a-Hf0.6Si0.4O2 gate dielectric on GaAs
functional: ML-r2SCAN with hybrid band edges
remark: a learned potential made the glass; this method failed a lab check
electron barrier: 2.7 eV

MgGaAlTe3Se (P1)
functional: ML-r2SCAN and r2SCAN+rVV10
static dielectric constant: 9

SiC (110) [F-43m]/Ge (110)
functional: ML-r2SCAN+rVV10 with HSE06 band edges
valence offset (film less substrate): -1.7 eV

amorphous SiO2/HfO2 with an oxide layer of 75% Cs and 25% Dy
functional: ML-r2SCAN
remark: a learned potential made the glass; this method failed a lab check; the HfO2 is largely crystalline
threshold shift: -1.77 V

Co (P6_3/mmc, hexagonal), dilute Ru impurity
functional: ML-r2SCAN
heat of solution from its element: 0.7 eV

bilayer Al2Ge4O11
functional: ML-r2SCAN+rVV10
remark: this method failed a lab check
work of separation: 0.33 J/m²

two-layer FeC2N2Se2
functional: ML-r2SCAN+rVV10
remark: this method failed a lab check
work of separation: 0.23 J/m²

Lu2In3As2P15 (P1)
functional: ML-r2SCAN+rVV10
shear modulus: 38 GPa